Machine-learning estimates, not calculations

zinc-blende GaAs, one Li atom in an interstitial position and Sn substituting for Ga side by side | ML-estimated HSE06 (remark: shallow levels aren't counted) | transition level above valence band (+2/0): 1.21 eV
α-quartz SiO2 (space group P3221), Be on Si's site next to Ge on Si's site | surrogate HSE06 (remark: shallow levels aren't counted) | (+1/0) level measured from the valence band maximum: 0.39 eV
rutile TiO2 (space group P42/mnm), first-neighbour pair formed by Cu at an interstitial site and one Sc atom in place of a host Ti atom | ML-estimated HSE06 (remark: shallow levels aren't counted) | transition level above valence band (+3/+2): 0.19 eV
4H-SiC, nearest-neighbour pair of Ga substituting for C and one Mg atom in place of a host Si atom | ML-HSE06 (remark: shallow levels aren't counted) | -2/-3 charge-state transition energy above the VBM: 3.02 eV
Cu2O (space group Pn-3m), F atom occupying an O site paired with substitutional La on the Cu sublattice | surrogate HSE06 (remark: shallow levels aren't counted) | transition level above valence band (+1/0): 1.85 eV
polar orthorhombic HfO2, Nb in place of one Hf atom next to a vacant Hf site | ML-HSE06 (remark: shallow levels aren't counted) | transition level above valence band (-4/-5): 5.29 eV
cubic Sc2O3 (space group Ia-3), interstitial F as a nearest neighbour of Ta occupying one Sc site | ML-predicted HSE06 (remark: shallow levels aren't counted) | 0/-1 charge-state transition energy above the VBM: 4.97 eV
hexagonal La2O3 (space group P-3m1), first-neighbour pair formed by In on the La sublattice and a single Ca atom replacing La | estimated HSE06 (remark: shallow levels aren't counted) | 0/-1 level relative to the VBM: 0.77 eV
wurtzite ZnO, Re_Zn substitutional defect next to the F-on-O substitution | ML-estimated HSE06 (remark: shallow levels aren't counted) | thermodynamic +3/+2 level above the valence band: 1.39 eV
β-Si3N4 (space group P63/m), one In atom in place of a host Si atom and the C_Si substitutional defect side by side | estimated HSE06 (remark: shallow levels aren't counted) | ε(-1/-3) referenced to the valence band edge: 4.66 eV
crystalline InGaZnO4, with Ga and Zn ordered in rows, Ga occupying one In site with the In monovacancy as its nearest neighbour | ML-HSE06 (remark: shallow levels aren't counted) | thermodynamic +1/0 level above the valence band: 0.67 eV
wurtzite GaN, interstitial Be atom with an empty Ga lattice site as its nearest neighbour | ML-HSE06 (remark: shallow levels aren't counted) | +2/+1 level, VBM-referenced: 0.02 eV
bulk hexagonal BN, Br replacing a N atom next to a Re atom occupying a B site | estimated HSE06 (remark: shallow levels aren't counted) | ε(+1/0) − E_V: 3.45 eV
quartz-type GeO2, Cu interstitial beside Sn in place of one Ge atom | ML-predicted HSE06 (remark: shallow levels aren't counted) | (+1/-1) level measured from the valence band maximum: 4.16 eV
β-Ga2O3, Cl on O's site next to Sb on Ga's site | ML-HSE06 (remark: shallow levels aren't counted) | ε(+3/+1) above the valence band maximum: 2.82 eV
CaF2 (space group Fm-3m), interstitial Cu next to interstitial H | estimated HSE06 (remark: shallow levels aren't counted) | thermodynamic charge transition level (+3/+2) from the valence band: 2.66 eV
alpha-Al2O3 (space group R-3c), Sc_Al-Cr_i pair | ML-predicted HSE06 (remark: shallow levels aren't counted) | ε(+1/0) − E_V: 5.08 eV
monoclinic ZrO2 (space group P21/c), Mo in place of one Zr atom next to a N_O substitution | ML-HSE06 (remark: shallow levels aren't counted) | thermodynamic charge transition level (+1/0) from the valence band: 3.25 eV
antiferrodistortive SrTiO3, La_Ti-Y_Sr complex | ML-predicted HSE06 (remark: shallow levels aren't counted) | transition level above valence band (+2/+1): 0.58 eV
rhombohedral perovskite LaAlO3, 1NN complex of one Cr atom in an interstitial position with one F atom in place of a host O atom | ML-HSE06 (remark: shallow levels aren't counted) | +4/+3 thermodynamic level (from VBM): 1.64 eV
2H-WSe2, 1NN complex of Li at an interstitial site with one C atom in place of a host W atom | ML-predicted HSE06 (remark: shallow levels aren't counted) | (+1/0) level measured from the valence band maximum: 0.13 eV
rutile SnO2, Ta on Sn's site next to interstitial F | estimated HSE06 (remark: shallow levels aren't counted) | transition level above valence band (+1/0): 0.63 eV
zinc-blende ZnTe, Be on Zn's site next to Mn on Zn's site | ML-estimated HSE06 (remark: shallow levels aren't counted) | ε(0/-1) referenced to the valence band edge: 1.43 eV
2H-MoS$_{2}$ (space group P6$_{3}$/mmc, No. 194), vanadium at an interstitial site paired with C at an interstitial site | ML-estimated HSE (remark: shallow levels aren't counted) | (0/-1) thermodynamic transition level above the valence band edge: 1.32 eV
wurtzite AlN (space group P63mc), nearest-neighbor pair of a Mo_Al substitution and Hf substituting for Al | surrogate HSE06 (remark: shallow levels aren't counted) | transition level above valence band (0/-1): 4.77 eV
cubic Y2O3 (space group Ia-3), Fe at an interstitial site as a nearest neighbour of the Ca-on-Y substitution | estimated HSE06 (remark: shallow levels aren't counted) | transition level above valence band (0/-1): 4.15 eV
HfZrO4 (space group Pc), La on Zr's site next to interstitial Fe, an ordered alloy | surrogate HSE06 (remark: shallow levels aren't counted) | transition level above valence band (-1/-3): 5.32 eV
bixbyite In2O3, single W atom replacing In next to one Nb atom in place of a host In atom | surrogate HSE06 (remark: shallow levels aren't counted) | transition level above valence band (+5/+4): 2.04 eV
SiGe, ordered as zinc blende (the real alloy is random), S_Ge substitution next to a Na atom at an interstitial site | ML-estimated HSE06 (remark: shallow levels aren't counted) | transition level above valence band (0/-1): 1.05 eV
2H-WS2 (space group P63/mmc), As on S's site next to interstitial C | surrogate HSE06 (remark: shallow levels aren't counted) | +1/0 level, VBM-referenced: 1.18 eV
zircon, ZrSiO4, first-neighbour pair formed by Ta occupying one Zr site and an extra Zr atom between lattice sites | ML-estimated HSE06 (remark: shallow levels aren't counted) | transition level above valence band (+3/+2): 3.9 eV
silicon, C interstitial beside an Ag_Si substitution | ML-HSE06 (remark: shallow levels aren't counted) | -1/-2 level relative to the VBM: 1.14 eV